Within ML-HSE06 + SOC, AlAs0.375Sb0.625/InAs0.4375P0.5625 on InP(001) (remark: this method failed a lab check) is found to have a valence band discontinuity ΔEv (positive if higher in AlAs0.375Sb0.625) of 0.31 eV. Ge and Zr on each other's sites in K2ZrGe2O6 [C2/m] (charge: 0) was studied in ML-r²SCAN, where its site-exchange energy for two neighboring atoms equals 1.74 eV. Within ML-r2SCAN+rVV10 with HSE06 band edges, Al on the Ge site in trigonal InGaSiGeAs2 [P3m1] (remark: further charges may be stable) is found to have a trap level Et − Ev (0/1−) of 0.00 eV. CdZnTe2(110) with an YB12 overlayer was studied in ML-r2SCAN with HSE06 band edges (remark: this method failed a lab check), where its φBn equals 0.47 eV. GaN(10-10) with a PtSi overlayer was studied in ML-r²SCAN, where its interfacial energy γ equals 1.01 J/m2. Within ML-r²SCAN, hexagonal BaLaPdAu [P-6m2] is found to have a plasma frequency ωp of 3.19 eV. Within ML-r²SCAN, a neutral Ga vacancy in Y2GaN [P63/mmc] (Ga-rich) is found to have a formation energy of 1.70 eV. Within ML-r²SCAN, CrTa on amorphous Al2O3 (remark: a learned potential made the glass) is found to have an ideal work of separation with unrelaxed surfaces of 2.83 J/m2. Within ML-r²SCAN, non-crystalline Ga-Mg-O (cation ratio Ga:Mg = 81:19) (remark: a learned potential made the glass) is found to have a total dielectric constant (electronic + ionic) of 11.0. Within ML-r2SCAN+rVV10 with HSE06 band edges, W on the Nb site in cubic Ag3NbS4 [P-43m] (remark: further charges may be stable) is found to have a trap level Et − Ev (0/1−) of 2.38 eV. Ga2AsP(110) with a BeAu overlayer was studied in ML-r2SCAN with HSE06 band edges (remark: this method failed a lab check), where its φBn equals 1.22 eV. cubic Mn12RuSn3 (110) [Im-3m] was studied in ML-r²SCAN, where its work function Φ equals 4.09 eV. Within ML-r²SCAN, hexagonal NaTa2B6 [P6/mmm] is found to have a plasma frequency ωp of 4.77 eV. a film of MgAl2Se4(0001) on Cu3TaSe4(100) was studied in ML-r2SCAN+rVV10 (remark: this method failed a lab check), where its work of interfacial separation equals 0.49 J/m2. Within an ML model of the study of adsorption in HSE06+D4 (starting from r2SCAN's structures), the (110) surface of Ti2GaSi [P4/mmm] is found to have a HSE06+D4 adsorption energy of hydrogen of -0.40 eV. Within ML-r2SCAN with hybrid band edges, amorphous Al0.9Hf0.1O1.33N0.15 on GaN (remark: a learned potential made the glass; this method failed a lab check) is found to have a conduction band discontinuity ΔEc (positive if higher in Al0.9Hf0.1O1.33N0.15) of 2.32 eV.